Estimated by a model fitted to DFT

formula; theory; remark; result
In2S3(001)/TiO2(112) [I41/amd]; ML-r2SCAN+rVV10; -; work of interfacial separation 0.65 J/m²
HfH2(101)/Ru2B3(10-11); ML-r2SCAN+rVV10; -; work of interfacial separation 3.63 J/m²
Zn(10-10)/Ni3N(10-11); ML-r2SCAN+rVV10; -; work of interfacial separation 3.85 J/m²
Pm-3m ScPt3(110) on P63/mmc V2AlC(0001); ML-r2SCAN+rVV10; -; work of interfacial separation 5.2 J/m²
NiTe2(0001)/Rb2PtCl6(111); ML-r2SCAN+rVV10; this method failed a lab check: work of separation; work of interfacial separation 0.31 J/m²
BaMoO3(110)/NaTmS2(10-14); ML-r2SCAN+rVV10; this method failed a lab check: work of separation; work of interfacial separation 0.9 J/m²
F-43m BeSe(100) on Fm-3m Li2Se(111); ML-r2SCAN+rVV10; -; work of interfacial separation 0.78 J/m²
Pt2Ge(11-21)/BaAg2(011); ML-r2SCAN+rVV10; -; work of interfacial separation 1.93 J/m²
NbSi2(10-10)/TiSi2(010) [Cmcm]; ML-r2SCAN+rVV10; -; work of interfacial separation 3.44 J/m²
Sr(10-10)/BaTe2(100); ML-r2SCAN+rVV10; this method failed a lab check: work of separation; work of interfacial separation 2.4 J/m²
wolframite-type InTaO4(−111) covered by Ti(0001); ML-r2SCAN+rVV10; this method failed a lab check: a work of adhesion's change between two substrates; work of separation (WoS) 3.61 J/m²
MoP(0001)/NbTe4(110); ML-r2SCAN+rVV10; -; work of interfacial separation 2.7 J/m²